These calculated values have been blurred a little, so none is exact

monoclinic HfO2 (P21/c), N at a site normally held by O next to a single S atom replacing O by approximate HSE06 (remark: N_O–S_O(+5) may not be converged; the host may rearrange around N_O–S_O(+3); a level of N_O–S_O may be missing) -> transition level below conduction band (+5/+3) 4.25 eV